Machine-learning estimates, not calculations

silicon, V_Si defect and an extra Cu atom between lattice sites on neighbouring sites by surrogate HSE06 (remark: shallow levels aren't counted) → ε(0/-1) referenced to the valence band edge 0.66 eV
HfZrO4 [Pc], nearest-neighbor pair of an extra, interstitial N atom and a Li_i interstitial, an ordered alloy by ML-predicted HSE06 → neutral complex dissociation energy 3.18 eV
antiferrodistortive SrTiO3, complex of a C_O substitution and Te in place of one O atom by surrogate HSE06 → binding energy for C_O(+4) + Te_O(0) → C_O–Te_O(+4) 0.52 eV
h-BN [P63/mmc], beryllium atom occupying a boron site paired with sulfur at a nitrogen site by ML-HSE06 (remark: shallow levels aren't counted) → transition level above valence band (+1/0) 0.13 eV
2H-WSe2, As_W-V_W complex by ML-HSE06 (remark: shallow levels aren't counted) → -1/-2 level, VBM-referenced 0.9 eV
wurtzite ZnO, C on O's site next to Lu on Zn's site by ML-predicted HSE06 → binding energy (positive if they attract) (C_O(+3) + Lu_Zn(+1) → C_O–Lu_Zn(+4)) -0.89 eV
baddeleyite-type HfO2, C_Hf substitutional defect in the first coordination shell of the Ba_Hf substitutional defect by ML-predicted HSE06 → pair binding energy for a Fermi level at the host's own trapped hole's level 1.05 eV
α-quartz SiO2, O interstitial with substitutional Nb on the Si site as its nearest neighbour by ML-HSE06 → binding energy (positive if they attract) (Nb_Si(+1) + O_i(-1) → Nb_Si–O_i(0)) 2.51 eV
zinc-blende InP, +1 state of interstitial W atoms by ML-estimated r2SCAN → hopping barrier for long-range diffusion 1.07 eV
HfSiO4 [I41/amd], Si on the Hf site beside Al on the Hf site by ML-predicted HSE06 → binding energy of the complex formed via Al_Hf(0) + Si_Hf(0) → Al_Hf–Si_Hf(0) 0.66 eV
BAs [F-43m], migration of interstitial C, zinc-blende, charge +2 by ML-estimated HSE06 → long-range migration barrier 1.29 eV
cuprite (Cu2O), substitutional Si on the Cu sublattice paired with Ti on the Cu site by estimated HSE06 → binding energy for Si_Cu(0) + Ti_Cu(0) → Si_Cu–Ti_Cu(0) 0.77 eV
w-AlN, S-on-N substitution next to Mn at a site normally held by Al by surrogate HSE06 (remark: shallow levels aren't counted) → 0/-1 level relative to the VBM 5.4 eV
diamond-cubic Ge, complex of Ga at a Ge site and substitutional Ti on the Ge sublattice by surrogate HSE06 → binding energy, neutral complex from neutral partners -0.02 eV
zinc-blende ZnS, Cl_S substitutional defect and an interstitial Fe atom on neighbouring sites by ML-HSE06 (remark: shallow levels aren't counted) → energy of the +3/+2 transition below the conduction band bottom 3.06 eV
θ-Al2O3, complex of carbon substituting for oxygen and a chromium atom at an interstitial site by ML-HSE06 → pair binding energy at total charge +6 -2.34 eV